compound	symmetry	functional	mean interband ε2 from 800 to 2500 nm
La4ZnTe3	No. 221	ML-r²SCAN+rVV10	24.7
RhCuSn4	No. 141	ML-r²SCAN	40.5
Hf6B3ON2	No. 12	ML-r²SCAN	19.7
Sc2Ni3Al	P63/mmc	ML-r²SCAN	43.6
MnAuGa	P-62m	ML-r²SCAN	40.4
FeIr2Pd	No. 166	ML-r²SCAN	80.6
Au3InS	No. 11	ML-r²SCAN	26.2
ZrPt2Cu	P4/mmm	ML-r²SCAN	10.7
Y3NiAl2	No. 62	ML-r²SCAN	38.3
La2Ir4ZnAl3	P-4m2	ML-r²SCAN	31.4
BaMgAl4	P6/mmm	ML-r²SCAN	31.6
ZnInGaCu	No. 216	ML-r²SCAN	56.6
RhOZn6	Pmm2	ML-r²SCAN	31.6
Ni4Si5Ge4	No. 86	ML-r²SCAN	48.0
Ca7Al10Bi9Pd14	P6322	ML-r²SCAN	32.7
Mg5Mn6Zn	No. 71	ML-r²SCAN	38.0